Estimates for ideal, clean interfaces

Ir(001)/PbWO4(101) interface; surrogate r²SCAN+rVV10 (remark: this method failed a lab check: a work of adhesion's change between two substrates); W_sep 0.94 J/m^2
rhombohedral KPrO2(10-14) on a t-ZrO2(001) substrate; surrogate r²SCAN+rVV10; W_sep 1.1 J/m^2
hcp Er(10-10) on an orthorhombic NbB(010) substrate; surrogate r²SCAN+rVV10; W_sep 3.47 J/m^2
oP10-CrB4(101) on a pyrochlore La2Sn2O7(100) substrate; surrogate r²SCAN+rVV10 (remark: this method failed a lab check: work of separation); W_sep 1.68 J/m^2
P63/mmc Ti3SiC2(0001) on R-3m KLaTe2(0001); surrogate r²SCAN+rVV10 (remark: this method failed a lab check: work of separation); W_sep 0.45 J/m^2
inverse perovskite Ti3InN(111) on a hexagonal Zr(0001) substrate; surrogate r²SCAN+rVV10; W_sep 3.81 J/m^2
hexagonal ZrNi3(0001) on an orthorhombic Mo2C(010) substrate; surrogate r²SCAN+rVV10; W_sep 4.37 J/m^2
marcasite-type OsSb2(110) on a hexagonal PbI2(0001) substrate; surrogate r²SCAN+rVV10; W_sep 0.25 J/m^2
P-4m2 InGaAs2(100) [zincblende (110)] on P63/mmc AgAlO2(10-10); surrogate r²SCAN+rVV10; W_sep 0.68 J/m^2
tetragonal MoO2(101) on an α-GaF3(0001) substrate; surrogate r²SCAN+rVV10 (remark: this method failed a lab check: work of separation); W_sep 1.65 J/m^2
hexagonal WN(10-10) on an orthorhombic Ni2Si(001) substrate; surrogate r²SCAN+rVV10; W_sep 1.85 J/m^2
tetragonal MnIr(110) on a half-Heusler LiAlSi(100) substrate; surrogate r²SCAN+rVV10 (remark: this method failed a lab check: work of separation); W_sep 3.37 J/m^2